Provenance: each value below was estimated by a machine-learned model emulating the named method, and none was calculated or measured. Some random noise has been added.

Based on ML-predicted r2SCAN+rVV10, the film-substrate work of separation (including relaxation, with the impurity remaining on the surface where it is more stable) for the Na(110)/ZrO2(210) (polar orthorhombic hafnia structure) junction incorporating O at an areal density of 11.2 nm^-2 (remark: this method failed a lab check: a work of adhesion's change between two substrates) is estimated at about 0.45 J/m2.
For reference, the ML-predicted r2SCAN minimum segregation energy (interface minus semiconductor interior, at the most favourable site) for an interstitial S atom in the interfacial region of Ca5Si3 (relaxed from COD 1525743)/Ge(001) (remark: an idealized interface) is -4.7 eV.
Our ML-predicted HSE06 estimate of the neutral-pair binding energy for a defect pair in Al2O3 (R-3c) with As substituting for O next to Nb occupying one Al site is 5.5 eV.
Property: pair stabilization energy (energy saved by combining two neutral defects into a neutral complex); system: the first-neighbour pair formed by one Pt atom in an interstitial position and the Cu interstitial in anatase TiO2; ML-predicted HSE06 value: about 0.1 eV.
For reference, the ML-predicted r2SCAN+rVV10 interfacial work of separation for the interface between TiN(001) and RuSi(110) (caesium chloride structure) containing Cl at 1/2 monolayer coverage (remark: this method has passed no lab check, and failed one on pairs that react) is about 1.37 J/m2.
For an interface between HfGa3 and Si(110) containing the C_i defect (remark: an idealized interface), we find the ML-predicted r2SCAN segregation energy per atom (most stable interface position minus a position inside the semiconductor) to be -2.2 eV.
Evaluating the interfacial segregation energy for an interface between Hf3Si2 and Si(111) containing one vanadium atom in an interstitial position (remark: an idealized interface) with ML-predicted r2SCAN gives -2.1 eV.
Within ML-predicted r2SCAN+rVV10, the interfacial work of separation for the Li(110)/Nb-ended NbB2(0001) (aluminium diboride structure) interface with 2.4 S atoms per square nanometre (remark: this method has passed no lab check, and failed one on pairs that react) comes to 2.2 J/m².
The impurity-modified work of separation obtained with ML-predicted r2SCAN for an interface holding 8.4 Cl atoms per square nanometre between Ag(111) and YF3(111) (β-YF3 structure) (remark: not checked against measurements) is 0.1 J/m2.
For the film-substrate work of separation (including relaxation, with the impurity remaining on the surface where it is more stable) for the interface between W(110) and Nb2C(0001) (anti-CdI2 structure) containing a sheet density of 3.5e14 Cr atoms per cm² (remark: not checked against measurements), the ML-predicted r2SCAN value is 4.14 J/m2.
The ML-predicted HSE06 neutral-interstitial binding energy for the B interstitial held at a cluster of two Sn substituted next to a vacancy in silicon is 6.0 eV.
For the relaxed adhesion energy (work per area to split the interface, minimized over which surface keeps the impurity) for the Re(0001)/MoC(10-10) (tungsten carbide structure) interface after the addition of F at 0.83 monolayer coverage (remark: this method has passed no lab check, and failed one on pairs that react), the ML-predicted r2SCAN+rVV10 value is about 0.42 J/m².
Our ML-predicted HSE06 estimate of the binding energy (energy released when two neutral defects form a neutral pair) for the first-neighbour pair formed by the H-on-S substitution and interstitial Sc in zinc-blende ZnS is about 2.90 eV.
For the segregation energy (energy change on moving the dopant from inside the semiconductor to its most stable interface site) for an extra S atom between lattice sites at an interface site in the Mg/Si(001) stack (remark: an idealized interface), the ML-predicted r2SCAN value is about -3.4 eV.
For reference, the ML-predicted r2SCAN segregation energy for a single B interstitial at the Ta5B6/Si(110) interface (remark: an idealized interface) is -3.3 eV.
The table lists the ML-predicted HSE06 trap binding energy (last interstitial only, all species neutral, positive if trapped) for the Pt_i defect attached to a vacancy with two B on neighbouring lattice sites in Ge as 4.1 eV.
In the case of the first-neighbour pair formed by a single F atom replacing C and Mn on the Si sublattice in 4H-SiC, the pair binding energy (neutral charge states, negative if unbound) from ML-predicted HSE06 is 2.60 eV.
The ML-predicted HSE06 number for the pair dissociation energy (energy needed to split the neutral pair into isolated neutral defects) of interstitial Pd and S substituting for Si on neighbouring sites in Si is about 0.9 eV.
